ML estimates for known or invented materials.

When Mo5AlB2 (102) (I4/mcm, No. 140) is calculated with ML-r2SCAN meta-GGA, the surface energy σ is 2.97 J/m2.
We ran ML-r²SCAN+rVV10 with HSE06 band edges on monolayer WSi2N4 on Ca2N (remark: this method failed a lab check) and found that its φBn is 0.20 eV.